# Learned estimates of DFT results for real and hypothetical materials (not calculations)

Calculations on Cd2P2O7 [C2/c] with ML-r²SCAN yield a modulus of rigidity of 37.3 GPa. With ML-r²SCAN+rVV10, we obtain for the I2SO3 (210) surface [F-43m] an ionization energy of 6.12 eV. With ML-r²SCAN, we obtain for RbInSe2 [I-42d] a mh of 0.82 m_0. Calculations on the monoclinic ZnWO4(010)/orthorhombic BaCO3(101) interface with ML-r²SCAN+rVV10 with HSE06 band edges yield a valence band offset Ev(ZnWO4) − Ev(BaCO3) of -0.61 eV. Calculations on the AlAs0.875P0.125/Hg0.375Zn0.625S heterojunction on In0.25Al0.125Ga0.625As(110) with ML-HSE06+SOC (remark: this method failed a lab check) yield a valence band offset Ev(AlAs0.875P0.125) − Ev(Hg0.375Zn0.625S) of 0.59 eV. Calculations on ZrNi3 on c-BN(110) with ML-r²SCAN with HSE06 band edges (remark: this method failed a lab check) yield an n-type Schottky barrier height of 2.96 eV. With ML-HSE, we obtain for InVO3 [Pnma] a predicted energy band gap of 2.16 eV. With ML-r²SCAN+rVV10 with HSE06 band edges, we obtain for TiAl(101) on TiO2-ended SrTiO3(001) (cubic perovskite structure) an n-type Schottky barrier height of 0.00 eV. Calculations on a germanium-on-cadmium antisite (Ge_Cd) in Cu2CdGeSe4 [I-42m] with ML-r²SCAN with HSE06 band edges (remark: further charges may be stable) yield a trap level Et − Ev (0/1-) of 1.11 eV. Calculations on NaGaP [C2/m] with ML-r²SCAN+rVV10 yield an effective mass of electrons of 0.31 m_0. With ML-r²SCAN, we obtain for Zr5Si3 on diamond(001) an interfacial energy σ of 3.67 J/m2. Calculations on 40.7Al2O3–28.8Ta2O5–30.5ZnO glass (mol%) with ML-r²SCAN+rVV10 (remark: a learned potential made the glass) yield a formation energy of -2.92 eV per atom.